Compound & Space group & Case & Method & Remark & Result \\
\hline
TlMg2Br2Cl & Cmcm & - & ML-r2SCAN+rVV10 & - & hole mass 0.86 m_e \\
Cu2ZnGeS4 & I-42m & Zn vacancy, in the growth that favours it most & ML-r2SCAN with HSE06 band edges & further charges may be stable & formation energy with Fermi level in mid gap 0.79 eV \\